Predictions of a model fitted to DFT for known or invented materials (not calculations):

When amorphous Pb44Sn13Te43 is calculated with ML-r2SCAN (remark: a learned potential made the glass), the static k value is 36.2.

We ran ML-r2SCAN+rVV10 with HSE06 band edges on a film of hexagonal SrAs(10$\bar{1}$0) on cubic Ge(110) and found that its valence band offset (SrAs relative to Ge) is -0.64 eV.

When the aluminum–manganese anti-site defect pair in quadruple perovskite YMn3Al4O12 (charge: 0) is calculated with ML-r2SCAN+U, the swap energy ΔE$_{swap}$ for two nearby atoms is 1.81 eV.

We ran ML-r2SCAN+rVV10 with HSE06 band edges on a film of tetragonal ZrGeO$_4$(001) on rhombohedral CdCl$_2$(0001) and found that its valence band offset (ZrGeO$_4$ relative to CdCl$_2$) is 0.03 eV.